Estimated by a model fitted to DFT

C-terminated Ti3AlC(001) with an Ir(001) overlayer; ML-r2SCAN+rVV10 (remark: this method has passed no lab check, and failed one on pairs that react); reversible work per unit area to separate the interface into two free surfaces 5.27 J m-2
cubic ZrMo2(100) with a trigonal TiTe2(0001) overlayer; ML-r2SCAN+rVV10; work per unit area to separate the interface into two free surfaces 1.91 J m-2
monoclinic Nb2Se(001) with a trigonal Sc2C(0001) overlayer; ML-r2SCAN+rVV10; work per unit area to separate the interface into two free surfaces 2.09 J m-2
Pb(001) on LiYF4(112) (scheelite structure); ML-r2SCAN+rVV10 (remark: this method failed a lab check: a work of adhesion's change between two substrates); reversible work per unit area to separate the interface into two free surfaces 0.25 J m-2
P4/mmm MnIr(112) on Pm-3m Fe4N(111); ML-r2SCAN+rVV10; work per unit area to separate the interface into two free surfaces 4.36 J m-2
I4/mmm In(110) on I4/mmm Rb2CaH4(001); ML-r2SCAN+rVV10 (remark: this method failed a lab check: work of separation); work per unit area to separate the interface into two free surfaces 0.4 J m-2
Mn5Si3-type Y5Si3(10-10) with a monoclinic MoTe2(001) overlayer; ML-r2SCAN+rVV10; work per unit area to separate the interface into two free surfaces 1.56 J m-2
WC-terminated W2C(110) with an Os(0001) overlayer; ML-r2SCAN+rVV10 (remark: this method has passed no lab check, and failed one on pairs that react); reversible work per unit area to separate the interface into two free surfaces 4.73 J m-2